compound, symmetry, method, magnitude of the valence-band spin splitting [meV]
NaLiO, Cmce, ML-r2SCAN with spin–orbit coupling, 0.00